Rough figures, taken from calculations and perturbed at random

formula & space group & case & theory & remark & result \\
\hline
c-indium oxide & - & C–Ga defect pair ($\mathrm{C_{O}}$–$\mathrm{Ga_{In}}$) & approximate HSE06 & C_O–Ga_In(+6) may not be converged & (6+/4+) charge transition level below the CBM 1.37 eV \\
silicon (Si) & - & Al–Na defect pair ($\mathrm{Al_{Si}}$–$\mathrm{Na_{i}}$) & approximate HSE06 & - & binding energy of the complex (neutral defects, energy released on pairing) 1.42 eV \\
IGZO (InGaZnO$_{4}$) & P2/m, No. 10 & Al–F defect pair ($\mathrm{Al_{Ga}}$–$\mathrm{F_{i}}$), an ordered alloy & approximate HSE06 & Al_Ga–F_i can rearrange into a lower defect & (0/-) charge transition level below the CBM 1.71 eV \\
hafnium oxide (HfO$_{2}$) & Pca2$_{1}$, No. 29 & N–Sr defect pair ($\mathrm{N_{O}}$–$\mathrm{Sr_{Hf}}$) & approximate HSE06 & - & binding energy of the complex ($\mathrm{N_{O}}^{3+}$ + $\mathrm{Sr_{Hf}}^{-}$ -> ($\mathrm{N_{O}}$-$\mathrm{Sr_{Hf}}$)$^{2+}$, energy released on pairing) 1.79 eV \\